Within ML-r2SCAN+U, MnMg3(VO4)4 in Pm, No. 6 is found to have a gap slope with pressure of 3 meV/GPa.